# Surrogate-model predictions (not calculations)

ML-DFT-r2SCAN run on NbCuPd2 intermetallic (P4/mmm, #123) finished: plasma frequency = 5.9 eV
ML-DFT-r2SCAN run on U2Rh2Sn (P4/mbm) finished: plasma frequency = 2.0 eV
ML-DFT-r2SCAN run on MgAg4Ga intermetallic (I422, #97) finished: plasma frequency = 7.0 eV
ML-DFT-r2SCAN run on Sc5CSe5 (C2/m, #12) finished: plasma frequency = 2.6 eV
ML-DFT-r2SCAN run on Zr3ScSb4 (zirconium scandium antimonide) (R3, #146) finished: plasma frequency = 3.3 eV
ML-DFT-r2SCAN run on La3Cu8GeIr4 (P-1, #2) finished: plasma frequency = 2.7 eV
ML-DFT-r2SCAN run on Ti4Nb3Pt2 intermetallic (P-3m1, #164) finished: plasma frequency = 3.2 eV
ML-DFT-r2SCAN run on Nb3Mg3AgZn2 intermetallic (P-3, #147) finished: plasma frequency = 3.2 eV
ML-DFT-r2SCAN run on Cu4Ca2GeSb3 (P-4m2, #115) finished: plasma frequency = 4.0 eV
ML-DFT-r2SCAN run on Mg2Ag7In2 (Imm2) finished: plasma frequency = 6.2 eV
ML-DFT-r2SCAN run on Sr2Mg6Ga3 intermetallic (P-62m, #189) finished: plasma frequency = 3.7 eV
ML-r2SCAN+rVV10 run on La2YInN (lanthanum yttrium indium nitride) (P4/mmm, #123) finished: plasma frequency = 3.1 eV
ML-DFT-r2SCAN run on MgPdBi2 intermetallic (P3m1, #156) finished: plasma frequency = 4.8 eV
ML-r2SCAN+rVV10 run on PrAgSb2 (P-62m) finished: plasma frequency = 3.8 eV
ML-DFT-r2SCAN run on GdZr5In4 intermetallic (P4/mmm, #123) finished: plasma frequency = 3.6 eV
ML-DFT-r2SCAN run on Ni3InSb2 (nickel indium antimonide) (P6/mmm, #191) finished: plasma energy in r2SCAN = 4.9 eV
ML-DFT-r2SCAN run on Cu6ZnFe2 intermetallic (C2/c, #15) finished: plasma frequency = 5.0 eV
ML-DFT-r2SCAN run on NiHf3S6 (R-3) finished: plasma frequency = 1.5 eV
ML-DFT-r2SCAN run on Hf2TiC3 (hafnium titanium carbide) (P-3m1, #164) finished: plasma frequency = 3.7 eV
ML-DFT-r2SCAN run on SrHf3Ag2 intermetallic (Imma, #74) finished: plasma frequency = 3.0 eV
ML-DFT-r2SCAN run on Mg17Al11Sn intermetallic (Cm, #8) finished: plasma frequency = 3.9 eV
ML-DFT-r2SCAN run on PtAg5In2MgLa (P-62m, #189) finished: plasma frequency = 4.7 eV
ML-DFT-r2SCAN run on FeCo2Pt2 intermetallic (Imm2, #44) finished: plasma frequency = 5.7 eV
ML-DFT-r2SCAN run on Pd2ZnAl intermetallic (I4/mmm, #139) finished: plasma frequency = 7.8 eV